Surrogate-model predictions for materials that may not exist (not simulated directly)

At the ML-r2SCAN+U level, trigonal CaZnFeF6 (P-31c) (temp. 300 K) shows a phonon thermal conductivity of the isotopically pure crystal of 4 W/(m·K).
According to ML-r2SCAN+rVV10, rhombohedral IrAsS4 (R-3) (temp. 300 K) has a phonon thermal conductivity of the isotopically pure crystal of 17 W/(m·K).
According to ML-r2SCAN, monoclinic YCa2F7 (P21/c) (temp. 300 K) has a phonon thermal conductivity of the isotopically pure crystal of 2.1 W/(m·K).
According to ML-r2SCAN, rhombohedral RhTiLi3O6 (R3m) (temp. 300 K) has a phonon thermal conductivity of the isotopically pure crystal of 4 W/(m·K).
At the ML-r2SCAN+rVV10 level, trigonal BeLuAsTe (P3m1) (temp. 300 K) shows a phonon thermal conductivity of the isotopically pure crystal of 11 W/(m·K).
According to ML-r2SCAN, cubic NiLaSb (F-43m) (temp. 300 K) has a phonon thermal conductivity of the isotopically pure crystal of 2.1 W/(m·K).
According to ML-r2SCAN+rVV10, rhombohedral Tl2Eu6Se3I12 (R-3m) has an isotopically pure average lattice thermal conductivity at 300 K (r2SCAN, BTE) of 0.4 W/(m·K).
According to ML-r2SCAN, triclinic ordered YMg2SiTe2.5S1.5 (P-1) has an isotopically pure average lattice thermal conductivity at 300 K (r2SCAN, BTE) of 1.4 W/(m·K).
According to ML-r2SCAN+rVV10, monoclinic Zn2CaSe3 (Cc) has an isotopically pure average lattice thermal conductivity at 300 K (r2SCAN, BTE) of 1.7 W/(m·K).
At the ML-r2SCAN level, rhombohedral AlZnAsSe (R3m) shows an isotopically pure average lattice thermal conductivity at 300 K (r2SCAN, BTE) of 20 W/(m·K).
At the ML-r2SCAN+rVV10 level, orthorhombic Sn2PrBaS6 (Pmc21) shows an isotopically pure average lattice thermal conductivity at 300 K (r2SCAN, BTE) of 1.5 W/(m·K).
According to ML-r2SCAN+rVV10, NaPrSiSe4 (P21) (at 300 K) has a phonon thermal conductivity of the isotopically pure crystal of 0.6 W/(m·K).
At the ML-r2SCAN+rVV10 level, monoclinic ordered MgSnSb1.5As0.5 (C2) shows an isotopically pure average lattice thermal conductivity at 300 K (r2SCAN, BTE) of 7 W/(m·K).
At the ML-r2SCAN level, orthorhombic V2MgS4 (Pnnm) shows an isotopically pure average lattice thermal conductivity at 300 K (r2SCAN, BTE) of 9 W/(m·K).
According to ML-r2SCAN, rhombohedral MoTaP3O12 (R3c) (temp. 300 K) has a phonon thermal conductivity of the isotopically pure crystal of 1.4 W/(m·K).
At the ML-r2SCAN level, rhombohedral GdCsO2 (R-3m) (temp. 300 K) shows a phonon thermal conductivity of the isotopically pure crystal of 6 W/(m·K).
According to ML-r2SCAN, orthorhombic AuRbKSeN (Cmc21) (temp. 300 K) has a phonon thermal conductivity of the isotopically pure crystal of 1.8 W/(m·K).
According to ML-r2SCAN, tetragonal EuPO4 (I41/amd) (temp. 300 K) has a phonon thermal conductivity of the isotopically pure crystal of 10 W/(m·K).
According to ML-r2SCAN+rVV10, orthorhombic Bi2CaSe4 (Pna21) (temp. 300 K) has a phonon thermal conductivity of the isotopically pure crystal of 0.9 W/(m·K).
According to ML-r2SCAN, monoclinic Ba2YC3O9F (P21) (temp. 300 K) has a phonon thermal conductivity of the isotopically pure crystal of 1.2 W/(m·K).
At the ML-r2SCAN level, ZrNH (P21/c) shows an isotopically pure average lattice thermal conductivity at 300 K (r2SCAN, BTE) of 30 W/(m·K).
At the ML-r2SCAN level, tetragonal ordered Sr0.25Ca0.75Mo0.5W0.5O4 (I-4) (temp. 300 K) shows a phonon thermal conductivity of the isotopically pure crystal of 1.6 W/(m·K).
At the ML-r2SCAN+U level, orthorhombic Cu5K6O6 (Fddd) (temp. 300 K) shows a phonon thermal conductivity of the isotopically pure crystal of 1.2 W/(m·K).
At the ML-r2SCAN level, Pb3SnO5 (R3) (at 300 K) shows a phonon thermal conductivity of the isotopically pure crystal of 1.8 W/(m·K).
According to ML-r2SCAN, monoclinic Al3CuTeS4 (C2) (temp. 300 K) has a phonon thermal conductivity of the isotopically pure crystal of 6 W/(m·K).
At the ML-r2SCAN level, Be14CdZnO16 (P4/mmm) (at 300 K) shows a phonon thermal conductivity of the isotopically pure crystal of 32 W/(m·K).
According to ML-r2SCAN+rVV10, hexagonal AcY3Se6 (P63/mcm) has an isotopically pure average lattice thermal conductivity at 300 K (r2SCAN, BTE) of 2.1 W/(m·K).
At the ML-r2SCAN level, trigonal Ca6Ge2Br6N3Cl (P-3m1) shows an isotopically pure average lattice thermal conductivity at 300 K (r2SCAN, BTE) of 2.5 W/(m·K).
According to ML-r2SCAN, orthorhombic ordered Mg0.5Zn0.25Cd0.25Se (Pmn21) has an isotopically pure average lattice thermal conductivity at 300 K (r2SCAN, BTE) of 7 W/(m·K).
According to ML-r2SCAN, orthorhombic SrTeO4 (Pbcm) (temp. 300 K) has a phonon thermal conductivity of the isotopically pure crystal of 3 W/(m·K).
At the ML-r2SCAN level, P2O5 (C2/m) (at 300 K) shows a phonon thermal conductivity of the isotopically pure crystal of 10 W/(m·K).
According to ML-r2SCAN, MgZn3Se4 (P-43m) (temperature: 300) has an isotopically pure average lattice thermal conductivity at 300 K (r2SCAN, BTE) of 14 W/(m·K).